triclinic SbP₇O₂₀ in P1 by ML-DFT (r2SCAN) -> shear modulus 35 GPa
a-IGZO (Ga:In:Zn = 46:31:23) by ML-DFT (r2SCAN) (remark: a learned potential made the glass) -> static dielectric constant 13
tetragonal CaTaN (calcium tantalum nitride) in P4/nmm by ML-DFT (r2SCAN) -> shear modulus 52 GPa
(0 0 1) monoclinic ScB₃S₆ surface in P2₁/c, from the bulk band edges by ML-r2SCAN+rVV10 -> ionization potential 6.5 eV
LaGa0.75Sc0.25O3/SrSnO3 on SrTiO3(001) by an ML model of a dielectric-dependent hybrid+SOC (remark: this method failed a lab check) -> electron barrier from the first layer into the second -2.6 eV
SrZnAl2S5 in C2/m, (131) surface, from the bulk band edges by ML-r2SCAN+rVV10 -> ionization potential 6.2 eV
tetragonal intermetallic ScAlCr₆Rh₈ in P4/mmm by ML-DFT (r2SCAN) -> shear modulus 95 GPa
film of largely disordered BeHf on a-ZrO₂ by ML-DFT (r2SCAN) (remark: a learned potential made the glass) -> unrelaxed work of separation 4.6 J/m²
crystalline IrZn on amorphous ZrO2 with 7 O/nm² between them by ML-DFT (r2SCAN) (remark: a learned potential made the glass; this method failed a lab check) -> effective work function 5.2 eV
P6/mmm ThIr5(0001) on Fddd Sc2S3(001) by ML-r2SCAN+rVV10 with HSE06 band edges (remark: this method failed a lab check) -> electron barrier 0.3 eV
monoclinic ordered Na₀.₅Li₀.₅Te₀.₅Se₁.₅ in P2₁/m by ML-r2SCAN+rVV10 -> hole mass 0.8 m_e
monoclinic BaY₂Mo₄O₁₆ (barium yttrium molybdenum oxide) in C2/c by ML-r2SCAN+rVV10 -> formation energy -2.8 eV/atom